Predictions of a model fitted to DFT for materials that may not exist (not first-principles results).

ML-r²SCAN+rVV10 with HSE06 band edges predicts that the Pd(001)–wurtzite-structured GaN(11−20) interface has an electron Schottky barrier of 1.63 eV.